# Output of a DFT surrogate (not first-principles results)

* F-43m GaAs(110) on C2/m As2Te3(001): ML-r2SCAN+rVV10 with HSE06 band edges valence band offset (film relative to the substrate) -0.03 eV